Crystal & Symmetry & Case & Method & Remark & Result \\
\hline
LaPO & P2_1/m, No. 11 & - & ML-r²SCAN & - & modulus of rigidity 35.3 GPa \\
non-crystalline Ge–As–Te–Se (14 at.% Ge, 10 at.% As, 24 at.% Te and 52 at.% Se) & - & - & ML-r2SCAN+D3 & a learned potential made the glass & formation energy per atom -0.04 eV per atom \\
HfPbF6 & Cmme, No. 67 & - & ML-r2SCAN+U and HSE06 & - & high-frequency dielectric constant ε_∞ 2.72 \\
ScTi15Zn18N2 & P-1 & - & ML-r²SCAN & - & unscreened plasma frequency 1.66 eV \\
amorphous SiO2–HfO2 dielectric stack incorporating a layer of Y–Dy–O with cation fractions of 75% Y and 25% Dy & - & - & ML-r²SCAN & a learned potential made the glass; this method failed a lab check; the HfO2 is largely crystalline & change in threshold voltage -0.390 V \\
PuK2Br6 & Fm-3m, No. 225 & - & ML-HSE & - & high-frequency dielectric constant ε_∞ 3.30 \\
BeZnGe2As4 & I-4 & As on Zn's site, in the growth that favours it most & ML-r2SCAN+rVV10 with HSE06 band edges & further charges may be stable & defect formation energy at mid-gap 1.96 eV \\
Zr2Rh on AlN(10-10) & - & - & ML-r2SCAN with HSE06 band edges & this method failed a lab check & barrier height Φ_Bn 2.62 eV \\